The following values are all machine-learning estimates of the named functional's results, rather than calculations or measurements. Some random noise has been added.

The surrogate HSE06 neutral binding energy (referenced to the two isolated neutral defects, positive if pairing is favoured) for the Pd_W substitutional defect in the first coordination shell of the Ti-on-W substitution in single-layer WS<sub>2</sub> is about 1.28 eV.
Q: What is the surrogate r2SCAN+rVV10 interfacial work of separation for NiAl(110) on Y-ended YB<sub>2</sub>(11-21) with Zr at a coverage of 0.54 ML between them (remark: this method has passed no lab check, and failed one on pairs that react)? A: 3.1 J/m2.
Q: What is the surrogate r2SCAN relaxed film-substrate work of separation for Tl(0001) on Ti-ended Ti<sub>2</sub>AlN(0001) with N at 8.1 atoms per nm² between them (remark: not checked against measurements)? A: 0.80 J/m2.
With surrogate r2SCAN+rVV10, the work of adhesion (energy per area to part the interface into relaxed surfaces, leaving the impurity where the energy is lower) for W(110) bonded to polar orthorhombic hafnia-type ZrO<sub>2</sub>(110) with 1/3 ML of Si in between (remark: this method failed a lab check: a work of adhesion's change between two substrates) is about 1.63 J/m2.
For the best-site segregation energy (interface minus semiconductor interior) for a single Ni interstitial located at the Si(110)/EuSi<sub>2</sub> boundary (remark: an idealized interface), the surrogate r2SCAN value is -1.69 eV.
Result for the CoSi<sub>2</sub> (fluorite type)/Ge(111) heterointerface hosting the Sb-on-Ge substitution (remark: an idealized interface), surrogate r2SCAN level, segregation energy: -1.18 eV.
